Properties predicted by machine learning.

[ML-r²SCAN] Mg2Rh3B2 (Cmmm): mean sound speed = 3.6 km/s